Output of a DFT surrogate for real and hypothetical materials (not calculations).

Task: estimate the ML-r2SCAN+rVV10 result for amorphous Si–Y–Mg–Hf–O–N (16.5 at.% Si, 11.8 at.% Y, 8.5 at.% Mg, 5.5 at.% Hf, 32.9 at.% O and 24.8 at.% N) (remark: a learned potential made the glass).
Answer: ρ 4.7 g/cm3

Task: estimate the ML-r2SCAN+rVV10 result for amorphous Sn–Ti–Ge–O (16.7 at.% Sn, 13 at.% Ti, 3.7 at.% Ge and 66.7 at.% O) (remark: a learned potential made the glass).
Answer: ρ 5.4 g/cm3

Task: estimate the ML-r2SCAN+rVV10 result for amorphous B–Si–O–N (34.6 at.% B, 9.2 at.% Si, 28.1 at.% O and 28.1 at.% N) (remark: a learned potential made the glass).
Answer: ρ 2.1 g/cm3

Q: What does ML-r2SCAN+rVV10 give for amorphous MoGeSe (atomic ratio Mo:Ge:Se = 9:13:78) (remark: a learned potential made the glass)?
A: The ρ is 4.3 g/cm3.

Task: estimate the ML-r2SCAN+rVV10 result for amorphous K–Si–Al–O–N (29 at.% K, 20.6 at.% Si, 3.2 at.% Al, 20.8 at.% O and 26.4 at.% N) (remark: a learned potential made the glass).
Answer: ρ 2.9 g/cm3

Q: What does ML-r2SCAN+rVV10 give for amorphous Si–B–Al–Y–O–N (23.4 at.% Si, 6.8 at.% B, 4.9 at.% Al, 2.6 at.% Y, 49.8 at.% O and 12.4 at.% N) (remark: a learned potential made the glass)?
A: The ρ is 2.6 g/cm3.

Q: What does ML-r2SCAN+rVV10 give for amorphous La–Y–Al–O (27.6 at.% La, 8.8 at.% Y, 3.6 at.% Al and 60 at.% O) (remark: a learned potential made the glass)?
A: The ρ is 5.8 g/cm3.

Q: What does ML-DFT-r2SCAN give for FeCrB glass (atomic ratio Fe:Cr:B = 52:20:28) (remark: a learned potential made the glass)?
A: The ρ is 7.0 g/cm3.

Q: What does ML-r2SCAN+rVV10 give for amorphous In–Sn–Ge–Ga–O (26.7 at.% In, 4.6 at.% Sn, 4.6 at.% Ge, 2.3 at.% Ga and 61.8 at.% O) (remark: a learned potential made the glass)?
A: The ρ is 6.5 g/cm3.

Q: What does ML-r2SCAN+rVV10 give for amorphous Hf–Al–O–N (21.2 at.% Hf, 20.4 at.% Al, 29.2 at.% O and 29.2 at.% N) (remark: a learned potential made the glass)?
A: The ρ is 7.2 g/cm3.

Q: What does ML-r2SCAN+rVV10 give for amorphous Si46Al33B21 oxynitride with 76% N (remark: a learned potential made the glass)?
A: The ρ is 2.9 g/cm3.

Q: What does ML-r2SCAN+rVV10 give for amorphous Mo55La26Y19 oxide (remark: a learned potential made the glass)?
A: The ρ is 5.5 g/cm3.